Predictions of a model fitted to DFT for known or invented materials.

Formula & Symmetry & Case & Method & Remark & Result \\
\hline
monoclinic C$_{4}$H$_{14}$Cl$_{2}$N$_{2}$O & C2/c & - & ML-r2SCAN+rVV10 & - & estimated energy band gap 5.8 eV \\
hexagonal Sr$_{2}$PdSi$_{3}$ & P6/mmm & - & ML-DFT (r2SCAN) & - & estimated energy band gap 0.0 eV \\
single-layer ZrS$_{3}$/Ca$_{2}$N & - & - & ML-r2SCAN+rVV10 with HSE06 band edges & this method failed a lab check & φ$_{Bn}$ 0.2 eV \\
monoclinic NbP$_{2}$NCl$_{12}$ & C2/c & - & ML-r2SCAN+rVV10 & - & hole effective mass 10 m_0 \\
CaBi2S4 & C2/m & - & ML-r2SCAN+rVV10 and PBEsol+U & - & electronic contribution to the dielectric constant 9 \\
elpasolite BiKCs$_{2}$F$_{6}$ & - & - & ML-DFT (r2SCAN) & - & bulk modulus 33 GPa \\
orthorhombic CaHgTi$_{2}$O$_{6}$ & Pmn2$_{1}$ & - & ML-DFT (r2SCAN) & - & shear modulus 77 GPa \\
tetragonal MgSbNbO$_{6}$ & P4$_{2}$nm & 300 K & ML-DFT (r2SCAN) & - & isotopically pure lattice thermal conductivity 13 W m-1 K-1 \\